Machine-learning estimates for real and hypothetical materials:

Compound  Symmetry  Method  net magnetization [Bohr magnetons per atom]
CdSb$_2$  I4$_1$/amd  ML-r2SCAN meta-GGA  0.000